Values estimated by a neural network for real and hypothetical materials (not calculations)

- Nb$_{3}$Pb in contact with β-Ga$_{2}$O$_{3}$(-201): ML-r2SCAN meta-GGA interface energy -0.8 J/m2
- RuAl on CdS(0001): ML-r2SCAN meta-GGA interface energy 0.7 J/m2
- ErPt2 on Ge(110): ML-r2SCAN meta-GGA interface energy 0.4 J/m2
- NiP on AlGaSb2(001): ML-r2SCAN meta-GGA interface energy 0.9 J/m2